# Approximate values from a learned model for real and hypothetical materials (not calculations)

When R-3m KLaTe2(11-20) on Cmc21 BaZnF4(010) is calculated with ML-r2SCAN+rVV10 with HSE06 band edges, the Ev(KLaTe2) - Ev(BaZnF4) is 5.03 eV.